A machine-learned model estimated all of the following values to approximate the stated functional; they are not calculations or measurements. Some random noise has been added.

For an interstitial hydrogen atom where Ti5Si3 meets SiGe(001) (remark: an idealized interface), we find the estimated r2SCAN segregation energy (negative when the best interface site is more stable than a site inside the semiconductor) to be -1.29 eV.
Property: interface segregation energy (referenced to the dopant inside the semiconductor, negative if the best interface site attracts it); system: interstitial cobalt where YSi meets SiGe(001) (remark: an idealized interface); estimated r2SCAN value: about -2.0 eV.
For the segregation energy (negative when the best interface site is more stable than a site inside the semiconductor) of the La (fcc)/SiGe(110) heterointerface hosting phosphorus on the Si sublattice (remark: an idealized interface), estimated r2SCAN yields -1.6 eV.
Checked the estimated r2SCAN interfacial segregation energy (energy at the preferred interface site, taking the semiconductor interior as zero) for gallium occupying one Si site at the plane of contact between LaIr5 (relaxed from COD 1523280) and Si(111) (remark: an idealized interface) and got -0.30 eV.
The segregation energy (negative when the best interface site is more stable than a site inside the semiconductor) for tellurium occupying one Si site at the Si(111) face beneath a layer of W5Si3 (W5Si3 type) (remark: an idealized interface), according to estimated r2SCAN, is about -1.7 eV.
The segregation energy (negative when the best interface site is more stable than a site inside the semiconductor) obtained with estimated r2SCAN for the NbAl3 (D022)/Si(111) interface with one chromium atom in an interstitial position (remark: an idealized interface) is -2.3 eV.
Based on estimated r2SCAN, the dopant segregation energy (best interface site relative to the semiconductor interior, negative if the interface is preferred) for the vanadium interstitial at an interface site in the ZrSi2/SiGe(110) stack (remark: an idealized interface) is estimated at -2.2 eV.
The estimated r2SCAN dopant segregation energy for beryllium on a host lattice site at the interface of Ge(110) with an overlayer of GdSi (remark: an idealized interface) is -1.14 eV.
Within estimated r2SCAN, the interface segregation energy for zinc substituting for Si at the interface of Si(001) with an overlayer of a-Lu0.8Ti0.2O1.6 (remark: an idealized interface; a learned potential made the glass) comes to -0.3 eV.
Question: For an extra tungsten atom between lattice sites at the interface of ZrC (rock salt) on Ge(110) (remark: an idealized interface), what is the segregation energy (dopant energy at the best interface site minus that inside the semiconductor) in estimated r2SCAN? Answer: about -3.1 eV.
The estimated r2SCAN value of the segregation energy per atom (most stable interface position minus a position inside the semiconductor) for Ni3Ge (Cu3Au type) on Si(111) with substitutional indium at the interface (remark: an idealized interface) is -0.67 eV.
Turning to one magnesium atom in place of a host Ge atom at the interface of Ni3Si (Cu3Au type) on Ge(110) (remark: an idealized interface), the estimated r2SCAN segregation energy per dopant atom amounts to about -2.06 eV.
This section concerns cobalt at an interstitial site at the plane of contact between Ti2N and Si(001) (remark: an idealized interface), whose segregation energy in estimated r2SCAN is about -2.82 eV.
When a single boron atom replacing Si at the junction of YGa6 (relaxed from COD 1523759) and Si(001) (remark: an idealized interface) is treated with estimated r2SCAN, the bulk-to-interface transfer energy (dopant energy at the best interface site minus that in the semiconductor) is -1.2 eV.
The estimated r2SCAN data give the energy of segregation (dopant at the optimal interface site minus dopant in the semiconductor) for one niobium atom in an interstitial position at the interface between NbGe2 and Si(111) (remark: an idealized interface) as -2.3 eV.
For the segregation energy (best interface site versus semiconductor bulk, negative values favour pile-up) for an interstitial nitrogen atom at the interface of Pd (fcc) on Si(111) (remark: an idealized interface), the estimated r2SCAN value is -0.7 eV.
The estimated r2SCAN value of the segregation energy per atom (most stable interface position minus a position inside the semiconductor) for the tantalum interstitial at the junction of WGe2 (MoSi2 type) and Si(001) (remark: an idealized interface) is about -2.25 eV.
Checked the estimated r2SCAN segregation energy (best interface site versus semiconductor bulk, negative values favour pile-up) for phosphorus substituting for Si at the buried interface of ScPd3 (relaxed from COD 1523568)-covered Si(001) (remark: an idealized interface) and got -0.57 eV.
